crystal  symmetry  method  result
NbHfAl6  P4/mmm  ML-r²SCAN  unscreened plasma frequency 3.0 eV
YAs2Zn2O4Se2 (105)  I4/mmm  ML-r²SCAN  specific surface energy 0.4 J/m2